Machine-learning estimates, not calculations

- tetragonal CuGaSe2(101)/tetragonal ZnGeAs2(101): estimated r²SCAN+rVV10 interface separation energy 0.63 J/m²
- hexagonal ZrNi3(10-10)/cubic LaPd3(100): estimated r²SCAN+rVV10 interface separation energy 3.76 J/m²
- orthorhombic Co2Si(100)/body-centered tetragonal In(101): estimated r²SCAN+rVV10 interface separation energy 2.77 J/m²
- orthorhombic PtSi(101)/orthorhombic Sr2Sn(001): estimated r²SCAN+rVV10 (remark: this method failed a lab check: work of separation) interface separation energy 1.87 J/m²